Calculated results with some random noise added

β-Ga2O3, Sn-on-Ga substitution and Zn on the Ga sublattice side by side
functional: approximate HSE06
energy lowering upon pairing, Sn_Ga(+1) + Zn_Ga(+1) → Sn_Ga–Zn_Ga(+2): -0.04 eV

wurtzite AlN, Zn_Al-V_Al pair
functional: approximate HSE06
remark: Zn_Al–v_Al(+1) can rearrange into a lower defect; Zn_Al–v_Al can rearrange into a lower defect; v_Al can rearrange into a lower defect
binding energy (positive if they attract) (Fermi level at the valence band's top): -0.5 eV

corundum (Al2O3), nearest-neighbor pair of N at an O site and substitutional F on the O sublattice
functional: approximate HSE06
binding energy with pair and constituents neutral: 5.67 eV

monoclinic HfO2 (P21/c), nearest-neighbor pair of titanium replacing a hafnium atom and a silicon atom occupying a hafnium site
functional: approximate HSE06
remark: Si_Hf–Ti_Hf(-4) may not be converged; some electrons of Si_Hf(-2) may be the host's own
binding energy when E_F lies at the conduction band's bottom: -0.8 eV

zinc-blende CdTe, P on Te's site next to P on Te's site
functional: approximate HSE06
remark: the host may rearrange around P_Te(+1)
charge-conserving binding energy for P_Te(+1) + P_Te(+1) → P_Te–P_Te(+2): 0.76 eV

3C-GaP, complex of a Si atom occupying a Ga site and a vacant P site
functional: approximate HSE06
remark: Si_Ga–v_P can rearrange into a lower defect
ε(0/-1) referenced to the valence band edge: 1.4 eV

h-BN (P63/mmc), interstitial H atom with interstitial H as its nearest neighbour
functional: approximate HSE06
remark: H_i–H_i(+2) is lower with its parts further apart
+2/0 transition level relative to the CBM (downward): 4.41 eV

Ge (Fd-3m), C on Ge moving with a neighbouring V_Ge with charge -2, diamond-cubic
functional: approximate r2SCAN
activation energy for migration (in all three dimensions): 2.29 eV

rutile SnO2 (P42/mnm), substitutional Ga on the Sn site as a nearest neighbour of In occupying one Sn site
functional: approximate HSE06
remark: the host may rearrange around Ga_Sn–In_Sn(0)
binding energy (positive if they attract) (between neutral defects): 0.85 eV

anatase (TiO2), nearest-neighbor pair of a H atom at an interstitial site and a H interstitial
functional: approximate HSE06
energy gain upon H_i(+1) + H_i(+1) → H_i–H_i(+2): 0.12 eV

monoclinic ZrO2, single O vacancy as a nearest neighbour of the N-on-O substitution
functional: approximate HSE06
transition level above valence band (0/-1): 4.11 eV

bulk 2H-MoS2, Re on Mo's site next to interstitial H
functional: approximate HSE06
remark: the donor level of Re_Mo is probably too deep
fixed-charge binding energy for Re_Mo(+1) + H_i(+1) → Re_Mo–H_i(+2): -0.75 eV